Estimates, from a fitted model

Columns: ML-estimated Debye temperature [K]; ML-estimated bulk modulus [GPa]; ML-estimated heat conductivity [W/(m K)]; ML-estimated formation enthalpy [eV/atom]
Nb2.5Al1.5, 420 165 15.1 -0.30
Si7Mo3, 750 204 27.4 -0.43
FeTe2As2, 230 44.1 2.41 -0.15
ZrAlAu2, 170 147 20.4 -0.65
Bi2Fe, 160 61 5.4 0.13
Te0.97O0.03, 150 19.6 1.46 -0.05
Mn5Te4F2O12, 320 67 1.48 -1.72
Sr2CuSO6, 370 85 2.44 -2.34